Estimates from a network trained on simulations for real and hypothetical materials (not simulated directly)

Q: What does ML-DFT (r2SCAN) give for Na2PdS2 (space group Cmc2_1)?
A: The strongest infrared line wavenumber is 303 cm^-1.

Q: What does ML-DFT (r2SCAN) give for NiCd2F6 (space group P2_1/c)?
A: The strongest infrared line wavenumber is 371 cm^-1.

Q: What does ML-DFT (r2SCAN) give for Ba3SnC3 (space group P6_3/m)?
A: The strongest infrared line wavenumber is 1055 cm^-1.

Task: estimate the ML-DFT (r2SCAN) result for Na4UO5 (space group P-1).
Answer: strongest infrared line wavenumber 485 cm^-1

Q: What does ML-DFT (r2SCAN) give for Ca2AlSbO6 (space group P2_1/c)?
A: The strongest infrared line wavenumber is 437 cm^-1.

Q: What does ML-r2SCAN and HSE06 give for Sr5TiFe2Ir2S6O8 (space group Pnma)?
A: The strongest infrared line wavenumber is 544 cm^-1.

Task: estimate the ML-r2SCAN and HSE06 result for SrHo2Al2O7 (space group I4/mmm).
Answer: strongest infrared line wavenumber 413 cm^-1

Task: estimate the ML-DFT (r2SCAN) result for BiOF (space group Pnma).
Answer: strongest infrared line wavenumber 157 cm^-1